Estimates for ideal, clean interfaces

When a film of Fm-3m PtIn2(111) on I-42m Ag2ZnSnS4(001) is calculated with ML-predicted r²SCAN+rVV10 (remark: this method failed a lab check: work of separation), the work of separation is 0.92 J/m².
We ran ML-predicted r²SCAN+rVV10 on a film of P4/mmm FeNi(101) on R-3m LiPb(11-20) and found that its work of separation is 2.01 J/m².
We ran ML-predicted r²SCAN+rVV10 on a film of Fm-3m TbAs(100) on Fm-3m BaO(100) (remark: this method failed a lab check: work of separation) and found that its work of separation is 0.62 J/m².
We ran ML-predicted r²SCAN+rVV10 on a film of Im-3m Cr(110) on I222 Ag2BaSnSe4(001) (remark: this method failed a lab check: work of separation) and found that its work of separation is 2.1 J/m².
When Pm-3m ZrRu(100) on Fd-3m HfMo2(100) is calculated with ML-predicted r²SCAN+rVV10, the work of separation is 5.19 J/m².
We ran ML-predicted r²SCAN+rVV10 on a film of Im-3m W(111) on Pm-3m YZn(110) and found that its work of separation is 3.39 J/m².
When W(110) on Mo2N(101) (anti-anatase structure) is calculated with ML-predicted r²SCAN+rVV10 (remark: this method has passed no lab check, and failed one on pairs that react), the work of separation is 4.75 J/m².
When Fm-3m NiO(100) on P2/c GdTaO4(001) is calculated with ML-predicted r²SCAN+rVV10, the work of separation is 1.02 J/m².
We ran ML-predicted r²SCAN+rVV10 on Pm-3m HoTl(100) on I4/mmm Y2BiO2(101) and found that its work of separation is 2.26 J/m².
When a film of C2/m Nb6C5(021) on P-3m1 Ac2O3(0001) is calculated with ML-predicted r²SCAN+rVV10 (remark: this method failed a lab check: work of separation), the work of separation is 1.72 J/m².
When a film of C2/m NbAs2(10-1) on P63/mmc AuSn(10-10) is calculated with ML-predicted r²SCAN+rVV10, the work of separation is 1.3 J/m².
When Pnma CoB(210) on P4mm PbTiO3(100) is calculated with ML-predicted r²SCAN+rVV10 (remark: this method failed a lab check: work of separation), the work of separation is 1.58 J/m².
We ran ML-predicted r²SCAN+rVV10 on P63/mmc PdTe(10-10) on Cmcm ScGe2(010) and found that its work of separation is 1.56 J/m².
When I4/mmm MoSi2(001) on R-3m BaNiF6(10-10) is calculated with ML-predicted r²SCAN+rVV10 (remark: this method failed a lab check: work of separation), the work of separation is 2.91 J/m².
We ran ML-predicted r²SCAN+rVV10 on Pm-3m LuPd(100) on Pcca BiGaO3(100) (remark: this method failed a lab check: work of separation) and found that its work of separation is 3.62 J/m².
When a film of Im-3m Li(110) on Pm-3m ScAl3(111) is calculated with ML-predicted r²SCAN+rVV10, the work of separation is 1.55 J/m².
We ran ML-predicted r²SCAN+rVV10 on a film of I41md NbP(001) on Pm-3m ScAl3(110) and found that its work of separation is 3.43 J/m².
We ran ML-predicted r²SCAN+rVV10 on a film of Fm-3m ScSe(100) on I4/mmm In(001) and found that its work of separation is 0.81 J/m².
We ran ML-predicted r²SCAN+rVV10 on a film of I4/mcm CuAl2(211) on Fm-3m K2O(110) (remark: this method failed a lab check: work of separation) and found that its work of separation is 1.53 J/m².
We ran ML-predicted r²SCAN+rVV10 on I4/mmm WSi2(001) on Pm-3m Sc3InN(110) and found that its work of separation is 2.8 J/m².
We ran ML-predicted r²SCAN+rVV10 on P-3m1 Ge2As2Te5(0001) on P-62m CaAgP(10-10) and found that its work of separation is 0.94 J/m².
We ran ML-predicted r²SCAN+rVV10 on a film of Pmmn Ag3Sn(100) on Im-3m Cr(100) and found that its work of separation is 2.41 J/m².
We ran ML-predicted r²SCAN+rVV10 on the Ru(0001)/Sr-terminated SrZrO3(010) interface (remark: this method failed a lab check: a work of adhesion's change between two substrates) and found that its work of separation is 1.11 J/m².
We ran ML-predicted r²SCAN+rVV10 on Im-3m Na(110) on P42/mnm GeO2(100) (remark: this method failed a lab check: work of separation) and found that its work of separation is 1.07 J/m².
When Cmcm ZrSi2(001) on P42/mnm Ti2N(110) is calculated with ML-predicted r²SCAN+rVV10, the work of separation is 3.9 J/m².
We ran ML-predicted r²SCAN+rVV10 on a film of Fm-3m LiBr(100) on Pm-3m Ca3SnO(110) and found that its work of separation is 0.47 J/m².
We ran ML-predicted r²SCAN+rVV10 on P-3m1 MgBe2N2(10-11) on I4/mmm Ba2PbO4(110) and found that its work of separation is 1.09 J/m².
When I4/mcm Ni2B(101) on Fm-3m TiN(100) is calculated with ML-predicted r²SCAN+rVV10, the work of separation is 2.33 J/m².
We ran ML-predicted r²SCAN+rVV10 on the CoAl(110)/B-terminated HfB2(0001) interface (remark: this method has passed no lab check, and failed one on pairs that react) and found that its work of separation is 4.53 J/m².
We ran ML-predicted r²SCAN+rVV10 on Pnma InSbS3(001) on Pm-3m SrTiO3(100) and found that its work of separation is 0.5 J/m².
We ran ML-predicted r²SCAN+rVV10 on a film of P42/mnm MoO2(101) on R-3m Bi4Se3(0001) and found that its work of separation is 0.74 J/m².
We ran ML-predicted r²SCAN+rVV10 on a film of I4/mmm SnF4(001) on P-3m1 La2O3(0001) and found that its work of separation is 0.29 J/m².